Q: What does ML-DFT (r2SCAN) give for Cs3Rb3Po6As2S2 (R-3m) (calculated at 300 K)?
A: The κ_lat without phonon-isotope scattering is 0.313 W/m-K.

Q: What does ML-DD-RSH-CAM with spin-orbit coupling give for the gallium titanium oxide Ga2TiO4 (P2/m)?
A: The predicted Eg is 3.31 eV.

Q: What does ML-DFT (r2SCAN) give for the strontium mercury ruthenium oxide SrHgRuO5 (P63/m)?
A: The compression modulus is 49.9 GPa.

Q: What does an ML model of the study of adsorption in HSE06 (starting from r²SCAN's structures) give for the (0001) surface of Si3Ga4 (R-3m)?
A: The CO adsorption energy (HSE06) is -0.23 eV.

Q: What does ML-DFT (r2SCAN) give for Bi8NbSi7O28 (P1)?
A: The formation energy is -2.22 eV per atom.

Task: estimate the ML-r²SCAN+rVV10 with HSE06 band edges result for tetragonal Ag2BaGeS4(001)/cubic RbBr(100).
Answer: valence band offset (Ag2BaGeS4 relative to RbBr) 1.83 eV

Q: What does ML-r²SCAN+U give for the iron protactinium niobium oxide FePaNbO6 (P-31c)?
A: The electron band mass is 6.4 m₀.

Q: What does ML-DFT (r2SCAN) give for Na9As2PF18 (R3)?
A: The electron band mass is 4.0 m₀.

Q: What does ML-DFT (r2SCAN) give for amorphous B63Mg23Y14 oxide (remark: a learned potential made the glass)?
A: The zero-frequency dielectric constant is 7.46.

Q: What does ML-r²SCAN with HSE06 band edges give for the Y2C–α-Ga2O3(0001) interface (remark: this method failed a lab check)?
A: The electron barrier height is -0.07 eV.

Task: estimate the ML-r²SCAN+rVV10 result for amorphous Ti0.52Ga0.39Si0.09O1.8 (remark: a learned potential made the glass).
Answer: density 4.15 g/cm^3

Task: estimate the ML-r²SCAN+rVV10 result for the (10-12) facet of Cu (P63/mmc).
Answer: vacuum work function 4.66 eV

Task: estimate the ML-DFT (r2SCAN) result for intermetallic La2Co5Zn5 (Pmmm).
Answer: shear modulus μ 44.3 GPa

Q: What does ML-DFT (r2SCAN) give for amorphous Li0.64Si0.36O1.04 (remark: a learned potential made the glass)?
A: The zero-frequency dielectric constant is 6.76.

Task: estimate the ML-DFT (r2SCAN) result for BaCa3ScGaO7 (P63mc) (remark: without LO-TO splitting).
Answer: top zone-centre optical mode 714 1/cm

Q: What does ML-r²SCAN+rVV10 with HSE06 band edges give for orthorhombic ScAlO3(100)/tetragonal SrO2(001)?
A: The valence band offset (ScAlO3 relative to SrO2) is -0.99 eV.

Task: estimate the ML-DFT (r2SCAN) result for intermetallic CuSn (P63/mmc).
Answer: resistivity ρ at 300 K 5.8 micro-ohm cm

Task: estimate the ML-DFT (r2SCAN) result for SrTaNbC2 (P63/mmc).
Answer: predicted Eg 0.00 eV

Q: What does ML-hybrid DFT (HSE06) give for C6H11Cl5SeZr (P-1)?
A: The predicted Eg is 4.28 eV.

Q: What does ML-DFT (r2SCAN) give for Ag in dilute solid solution in Zr (P63/mmc)?
A: The solution energy relative to the elemental solute is 0.29 eV.

Task: estimate the ML-HSE06 with spin–orbit coupling result for InP/Hg0.125Zn0.4375Cd0.0625Mg0.375Se on InP(110) (remark: this method failed a lab check).
Answer: valence band offset (InP relative to Hg0.125Zn0.4375Cd0.0625Mg0.375Se) 0.60 eV

Task: estimate the ML-DD-RSH-CAM result for substitutional aluminum on the zirconium site in lanthanum zirconium oxide La2Zr2O7 (C2/m) (remark: further charges may be stable).
Answer: acceptor ionization energy (0/-) 2.38 eV

Task: estimate the ML-r²SCAN+rVV10 result for the (100) facet of rhodium telluride Rh2Te5 (P-1).
Answer: vacuum work function 4.93 eV

Task: estimate the ML-DFT (r2SCAN) result for the ZrFe2–AlAs(110) interface.
Answer: interfacial energy 1.50 J m⁻²

Q: What does ML-r²SCAN with HSE06 band edges give for the NbCr2–InGaAs2(001) interface (remark: this method failed a lab check)?
A: The electron barrier height is -0.05 eV.

Task: estimate the ML-hybrid DFT (HSE06) result for SnSN2 (R-3m).
Answer: predicted Eg 1.16 eV

Q: What does ML-r²SCAN+rVV10 give for GaSb3O6 (P21/c)?
A: The formation energy is -1.56 eV per atom.

Q: What does ML-r²SCAN with HSE06 band edges give for SrVO3 on 6H-SiC(0001) (remark: this method failed a lab check)?
A: The electron barrier height is 1.03 eV.

Q: What does ML-r²SCAN+rVV10 give for CaPu2H15C13Cl2O3 (P-1)?
A: The compression modulus is 20.2 GPa.

Q: What does ML-r²SCAN+rVV10 give for Tl4Si4Au4Se8S3O (P1)?
A: The electron band mass is 0.48 m₀.

Q: What does ML-DFT (r2SCAN) give for paired Sc-on-Ga and Ga-on-Sc antisites in gallium scandium oxide GaSc3O6 (Ia-3) (charge: 0)?
A: The energy required to interchange two atoms on nearby lattice sites is -0.26 eV.

Q: What does ML-DFT (r2SCAN) give for the (001) facet of radium titanium oxide RaTiO3 (Pnma) (from the bulk band edges)?
A: The valence band maximum below the vacuum level is 5.52 eV.